Machine-learning estimates for materials that may not exist:

Q: What does ML-r²SCAN give for PdZn15P32 (P1)?
A: The bulk modulus K is 79 GPa.

Task: estimate the ML-r²SCAN result for oxygen in iridium at 650 K.
Answer: ΔG_seg (bulk → GB) -1.39 eV